Estimated by a model fitted to DFT

| Crystal | Functional | Remark | Work of separation [J/m²] |
|---|---|---|---|
| AlGaN2(010) [wurtzite (10-10)] grown on cubic cadmium sulfide (110) | ML-r2SCAN+rVV10 | - | 1 |
| Sr(111) on B-ended AlB2(0001) (aluminium diboride structure) | ML-r2SCAN+rVV10 | this method has passed no lab check, and failed one on pairs that react | 2.7 |
| nickel(001) on a Sc-terminated scandium diboride (11−21) substrate | ML-r2SCAN+rVV10 | this method has passed no lab check, and failed one on pairs that react | 3.9 |
| iridium(100) grown on manganese aluminum (201) | ML-r2SCAN+rVV10 | - | 5.37 |